{"compound": "orthorhombic Rb₃CoO₂", "space_group": "Pnma", "system": "cobalt-site lead (Pb_Co)", "method": "an ML model of the study of a defect (r2SCAN, against HSE06's band edges)", "remark": "further charges may be stable", "E_f(defect) at EF = (EV + EC)/2 for the most favorable chemical potentials [eV]": 1.2}
{"compound": "triclinic LuNbO₃", "space_group": "P1", "system": "vacant niobium site (Va_Nb), at the defect's most favorable μ limit", "method": "ML-r2SCAN with HSE06 band edges", "remark": "further charges may be stable", "defect formation energy with EF halfway between the VBM and CBM [eV]": 1.4}
{"compound": "orthorhombic Si₇GeO₁₆", "space_group": "Immm", "system": "germanium-site tin (Sn_Ge), at the defect's most favorable μ limit", "method": "ML-r2SCAN with HSE06 band edges", "remark": "further charges may be stable", "defect formation energy with EF halfway between the VBM and CBM [eV]": 1.2}
{"compound": "rhombohedral Li₈PbO₆", "space_group": "R3̄", "system": "oxygen-site chlorine (Cl_O), at the defect's most favorable μ limit", "method": "ML-r2SCAN with HSE06 band edges", "remark": "further charges may be stable", "defect formation energy with EF halfway between the VBM and CBM [eV]": 1.7}
{"compound": "orthorhombic Sr₅Al₂Sb₆", "space_group": "Pnma", "system": "antimony-site sulfur (S_Sb), at the defect's most favorable μ limit", "method": "ML-r2SCAN+rVV10 with HSE06 band edges", "remark": "further charges may be stable", "defect formation energy with EF halfway between the VBM and CBM [eV]": 1.4}
{"compound": "triclinic RuMo₂Se₄", "space_group": "P1̄", "system": "selenium-site nitrogen (N_Se), at the defect's most favorable μ limit", "method": "ML-r2SCAN with HSE06 band edges", "remark": "further charges may be stable", "defect formation energy with EF halfway between the VBM and CBM [eV]": 2.1}
{"compound": "Heusler Fe₂TiSi", "system": "silicon-site ruthenium (Ru_Si), at the defect's most favorable μ limit", "method": "ML-r2SCAN with HSE06 band edges", "remark": "further charges may be stable", "defect formation energy with EF halfway between the VBM and CBM [eV]": 2.1}
{"compound": "orthorhombic LiGaTe₂", "space_group": "Pna2₁", "system": "gallium antisite on the lithium site (Ga_Li), at the defect's most favorable μ limit", "method": "ML-r2SCAN+rVV10 with HSE06 band edges", "remark": "further charges may be stable", "defect formation energy with EF halfway between the VBM and CBM [eV]": 1.1}